Machine-learning estimates for materials that may not exist (not calculations).

formula, space group, case, theory, remark, result
NaGaTiO4, P-1, -, ML-DFT-r2SCAN, -, energy of formation -2.60 eV per atom
1L-ZrNCl on an Ag(111) electrode, -, -, ML-r²SCAN+rVV10, -, unrelaxed work of separation 0.42 J/m²
SrF4, P21/m, -, ML-DFT-r2SCAN, -, mean electron mass 4.6 electron masses
Fe(110) bonded to baddeleyite-structured HfO2(−111), -, -, ML-r²SCAN+rVV10 with HSE06 band edges, -, electron barrier 1.89 eV
"AgTa0.5Nb0.5O3–KTa0.75Nb0.25O3 heterointerface, pseudomorphic on CaTiO3(001)", -, -, an ML model of a dielectric-dependent hybrid with spin–orbit coupling, this method failed a lab check, electron barrier from the first layer into the second 0.03 eV
NaZn(BH4)3, P21/c, Va_H, ML-DD-RSH-CAM, further charges may be stable, transition level above valence band (+1/0) 5.51 eV
amorphous Ga59Mg26Ti15 oxide, -, -, an ML model of a learned potential, -, density 4.04 g/cm³
MgS0.125Se0.875/GaAs0.5Sb0.5 on GaAs0.875Sb0.125(001), -, -, ML-HSE06 with spin–orbit coupling, this method failed a lab check, electron barrier from the first layer into the second -0.27 eV
Cu2Ta3S6, Cmcm, -, ML-DFT-PBEsol, -, resistivity at 300 K 93 μΩ cm
Dy2Zr6P9, P-31m, (0001) surface, ML-DFT-r2SCAN, -, work function 5.19 eV
I4/mcm CuAl2(211) on F-43m ScPdSb(110), -, -, ML-r²SCAN+rVV10 with HSE06 band edges, this method failed a lab check, electron barrier 0.36 eV
1L-SnS on an Ir(110) electrode, -, -, ML-r²SCAN+rVV10, -, unrelaxed work of separation 3.60 J/m²
Pt3AlO, Cmcm, (010) surface plane, an ML model of the study of adsorption in HSE06 (starting from r²SCAN's structures), -, adsorption energy of F by HSE06 0.59 eV
Im-3m Na(110) on P4/mmm Sr2Nb5O9(001), -, -, ML-r²SCAN+rVV10, this method failed a lab check, work of separation 0.99 J/m²
Ba2Te3O9, P-3m1, -, ML-DFT-r2SCAN, -, bulk modulus 96 GPa
Mg8B5N10I, Imma, Si_B, ML-r²SCAN with HSE06 band edges, further charges may be stable, transition level above valence band (0/-1) 3.03 eV